# Machine-learning estimates for possibly hypothetical materials (not simulated directly)

Calculations on a NiTe2 contact to PtSe2 monolayer with ML-r²SCAN+rVV10 with HSE06 band edges (remark: this method failed a lab check) yield a Φ_Bn of 0.68 eV.

Calculations on a TaN(110) contact to InSe monolayer with ML-r²SCAN+rVV10 with HSE06 band edges (remark: this method failed a lab check) yield a Φ_Bn of 0.99 eV.

With ML-r²SCAN+rVV10 with HSE06 band edges, we obtain for a CuZn(110) contact to PtS2 monolayer (remark: this method failed a lab check) a Φ_Bn of 1.01 eV.

Calculations on a Ru(11-20) contact to α-In2Se3 monolayer (tetrahedral In down) with ML-r²SCAN+rVV10 with HSE06 band edges (remark: this method failed a lab check) yield a Φ_Bn of 0.27 eV.

Calculations on a VN(100) contact to PtS2 monolayer with ML-r²SCAN+rVV10 with HSE06 band edges (remark: this method failed a lab check) yield a Φ_Bn of 0.65 eV.

With ML-r²SCAN+rVV10 with HSE06 band edges, we obtain for a NbSe2 contact to ZrS2 monolayer (remark: this method failed a lab check) a Φ_Bn of 0.69 eV.

Calculations on a Ti3C2Cl2 contact to SnO monolayer with ML-r²SCAN+rVV10 with HSE06 band edges (remark: this method failed a lab check) yield a Φ_Bn of 2.50 eV.

With ML-r²SCAN+rVV10 with HSE06 band edges, we obtain for a VSe2 contact to SnSe monolayer (remark: this method failed a lab check) a Φ_Bn of 1.46 eV.

With ML-r²SCAN+rVV10 with HSE06 band edges, we obtain for monolayer BiOBr on V(110) (remark: this method failed a lab check) a Φ_Bn of -0.59 eV.

Calculations on monolayer SnS on RhTe2 with ML-r²SCAN+rVV10 with HSE06 band edges (remark: this method failed a lab check) yield a Φ_Bn of 1.53 eV.

Calculations on monolayer α-In2Se3 (octahedral In down) on Bi(0001) with ML-r²SCAN+rVV10 with HSE06 band edges (remark: this method failed a lab check) yield a Φ_Bn of -0.43 eV.

Calculations on a TaSe2 contact to WSe2 monolayer with ML-r²SCAN+rVV10 with HSE06 band edges (remark: this method failed a lab check) yield a Φ_Bn of 1.82 eV.

With ML-r²SCAN+rVV10 with HSE06 band edges, we obtain for a Co(10-10) contact to phosphorene monolayer (remark: this method failed a lab check) a Φ_Bn of 0.61 eV.

Calculations on a HfSiS contact to Bi2Se3 monolayer with ML-r²SCAN+rVV10 with HSE06 band edges (remark: this method failed a lab check) yield a Φ_Bn of -0.56 eV.

Calculations on a TiS2 contact to h-BN monolayer with ML-r²SCAN+rVV10 with HSE06 band edges (remark: this method failed a lab check) yield a Φ_Bn of 3.99 eV.

Calculations on a Cu(100) contact to Bi2Se3 monolayer with ML-r²SCAN+rVV10 with HSE06 band edges (remark: this method failed a lab check) yield a Φ_Bn of -0.80 eV.

Calculations on a Cd(10-10) contact to PtSe2 monolayer with ML-r²SCAN+rVV10 with HSE06 band edges (remark: this method failed a lab check) yield a Φ_Bn of 0.68 eV.

Calculations on an Ir(100) contact to PdSe2 monolayer with ML-r²SCAN+rVV10 with HSE06 band edges (remark: this method failed a lab check) yield a Φ_Bn of 1.02 eV.

Calculations on a Tl(10-10) contact to MoSSe monolayer (S side down) with ML-r²SCAN+rVV10 with HSE06 band edges (remark: this method failed a lab check) yield a Φ_Bn of 0.18 eV.

With ML-r²SCAN+rVV10 with HSE06 band edges, we obtain for a Bi(0001) contact to MoSi2N4 monolayer (remark: this method failed a lab check) a Φ_Bn of 0.30 eV.

Calculations on a PtTe contact to SnSe monolayer with ML-r²SCAN+rVV10 with HSE06 band edges (remark: this method failed a lab check) yield a Φ_Bn of 1.23 eV.

Calculations on an Al(100) contact to HfS2 monolayer with ML-r²SCAN+rVV10 with HSE06 band edges (remark: this method failed a lab check) yield a Φ_Bn of 0.31 eV.

With ML-r²SCAN+rVV10 with HSE06 band edges, we obtain for an Y(0001) contact to GaSe monolayer (remark: this method failed a lab check) a Φ_Bn of 1.60 eV.

With ML-r²SCAN+rVV10 with HSE06 band edges, we obtain for monolayer HfS2 on RuAl(110) (remark: this method failed a lab check) a Φ_Bn of 0.46 eV.

Calculations on a TiN(100) contact to BiOCl monolayer with ML-r²SCAN+rVV10 with HSE06 band edges (remark: this method failed a lab check) yield a Φ_Bn of -0.63 eV.

With ML-r²SCAN+rVV10 with HSE06 band edges, we obtain for a Sn(100) contact to WSi2N4 monolayer (remark: this method failed a lab check) a Φ_Bn of 1.08 eV.

Calculations on a NiTe2 contact to InSe monolayer with ML-r²SCAN+rVV10 with HSE06 band edges (remark: this method failed a lab check) yield a Φ_Bn of 0.55 eV.

Calculations on monolayer MoTe2 on ZrN(100) with ML-r²SCAN+rVV10 with HSE06 band edges (remark: this method failed a lab check) yield a Φ_Bn of 0.40 eV.

Calculations on a Mo(110) contact to MoSi2N4 monolayer with ML-r²SCAN+rVV10 with HSE06 band edges (remark: this method failed a lab check) yield a Φ_Bn of -0.05 eV.

Calculations on monolayer PtTe2 on RuAl(110) with ML-r²SCAN+rVV10 with HSE06 band edges (remark: this method failed a lab check) yield a Φ_Bn of 0.96 eV.

With ML-r²SCAN+rVV10 with HSE06 band edges, we obtain for monolayer antimonene on CuZn(110) (remark: this method failed a lab check) a Φ_Bn of 0.62 eV.

Calculations on a Rh(100) contact to Bi2Se3 monolayer with ML-r²SCAN+rVV10 with HSE06 band edges (remark: this method failed a lab check) yield a Φ_Bn of -0.53 eV.